Every entry in this file is a machine-learned estimate of what the listed functional would return, not a calculated or measured result. Some random noise has been added.

Density functional theory with surrogate r2SCAN puts the relaxed work of adhesion for the Au(001)/TiN(001) (rock salt structure) junction incorporating S at an areal density of 13.7 nm^-2 (remark: not checked against measurements) at about 0.12 J/m2.
The binding energy (drop in energy from two distant neutral defects to one neutral pair) that surrogate HSE06 assigns to the 1NN complex of Ni at an interstitial site with a single P atom replacing Ge in SiGe, ordered as zinc blende (the real alloy is random) is 0.7 eV.
Modelling W(110) on bixbyite-type Sc2O3(110) with 4.4e14 atoms/cm² of N where the two meet (remark: not checked against measurements) with surrogate r2SCAN, one finds that the relaxed separation energy per unit area is about 1.0 J/m².
Our surrogate HSE06 estimate of the pairing energy (isolated neutral defects minus neutral pair, positive if bound) for the nearest-neighbour configuration of a substitutional F atom and the Ag_Si substitutional defect in Si (Fd-3m) is 2.52 eV.
Using surrogate r2SCAN, we find that the segregation energy for one Be atom in place of a host Si atom at the interface of Si(001) with an overlayer of Pd3B (remark: an idealized interface) is -2.6 eV.
The value we adopt for the surrogate HSE06 pairwise binding energy of a defect pair in monolayer MoTe2 with the C adatom next to a single Zn atom replacing Te (remark: all defects neutral) is 1.7 eV.
The surrogate HSE06 neutral complex binding energy for the V_Si defect immediately neighbouring one Pt atom in place of a host Si atom in SiGe is 2.16 eV.
The surrogate r2SCAN result for the segregation energy (negative when the best interface site is more stable than a site inside the semiconductor) of Bi occupying one Ge site at the buried interface of Sc5Si3-covered Ge(001) (remark: an idealized interface) is -1.6 eV.
Surrogate HSE06 defect-pair binding energy (all species neutral, positive for attraction) for Br occupying one O site and one Co atom in place of a host La atom on neighbouring sites in La2O3: 1.9 eV.
Within surrogate HSE06, the pairing energy (isolated neutral defects minus neutral pair, positive if bound) for Cr occupying one Ge site next to the Co-on-Ge substitution in SiGe, ordered as zinc blende (the real alloy is random) comes to 0.5 eV.
